{"formula": "single-layer SnSe contacted by Os (0001)", "xc": "ML-r²SCAN+rVV10", "unrelaxed work of separation W_sep [J m⁻²]": 2.51}